This document contains no calculations or measurements, only machine-learned estimates of what each named method would give. Some random noise has been added.

This section concerns the B_i defect attached to a complex of one vacancy and two Sb on adjoining lattice sites in silicon (remark: all defects neutral), whose incremental interstitial binding energy in surrogate DFT-HSE06 is 6.0 eV.
System: a complex of the Ta interstitial and the Nb interstitial in fluorite ceria; functional: surrogate DFT-HSE06; binding energy (positive if they attract) (between neutral defects): about 0.2 eV.
What does surrogate DFT-r2SCAN give for the interface segregation energy of an interface between ZrGe and SiGe(110) containing the S-on-Si substitution (remark: an idealized interface)? -2.29 eV.
We report the surrogate r2SCAN+rVV10 work of separation (relaxed separated slabs minus the joined interface, per unit area, with the impurity on its preferred side) for Os(0001) in contact with ReB<sub>2</sub>(11-20) (rhenium diboride structure) across an interface containing O at 2.7 atoms per nm² (remark: this method has passed no lab check, and failed one on pairs that react) as 4.28 J/m2.
For the minimum segregation energy (interface minus semiconductor interior, at the most favourable site) for PdH on Si(111) with S on the Si sublattice at the interface (remark: an idealized interface), the surrogate DFT-r2SCAN value is -1.7 eV.
Here the relaxed work of separation (cost per unit area of detaching the film, with the impurity on the more favourable face) for a layer of Sb(0001) on a substrate of Re-ended ReB<sub>2</sub>(0001) (rhenium diboride structure) with Cl impurities at 1.0e15 cm⁻² sandwiched between them (remark: not checked against measurements) is given by surrogate DFT-r2SCAN as 0.3 J/m2.
For reference, the surrogate DFT-HSE06 association energy for neutral pair from neutral constituents (positive means attraction) for P on Se's site next to interstitial Hf in zinc-blende ZnSe (F-43m) is about 3.3 eV.
Next is Hf(0001) on LiCl(001) (rock salt structure) with 7.0 P atoms per square nanometre where the two meet (remark: not checked against measurements), where surrogate DFT-r2SCAN puts the relaxed interfacial work of separation at 0.48 J/m2.
Estimated relaxed adhesion energy (work per area to split the interface, minimized over which surface keeps the impurity) for ZrO<sub>2</sub>(210) (polar orthorhombic hafnia structure) coated with Hf(0001), with an amount of N equivalent to 1.25 ML at the boundary (remark: not checked against measurements) (surrogate DFT-r2SCAN): 1.7 J/m2.
We report the surrogate DFT-HSE06 pair binding energy (> 0 is attractive) for neutral defects for S on O's site next to Sb on O's site in Cu2O (Pn-3m) as -0.8 eV.
With the surrogate DFT-r2SCAN functional, the separation energy per unit area (after relaxation, impurity kept on the side that minimizes the energy) for the Ag(111)-on-Pd<sub>2</sub>Si(10-11) (Fe2P structure) interface carrying S at 1/4 monolayer coverage (remark: not checked against measurements) works out to 0.9 J/m2.
Surrogate DFT-HSE06 predicts the incremental interstitial binding energy for the dopant-decorated vacancy TeV in diamond-cubic germanium with interstitial Ru attached (remark: all defects neutral) to be 3.0 eV.
For the interfacial dopant segregation energy for N occupying one Si site at the boundary between Si(001) and a film of Nb<sub>2</sub>Se (relaxed from COD 2106860) (remark: an idealized interface), the surrogate DFT-r2SCAN value is -1.59 eV.
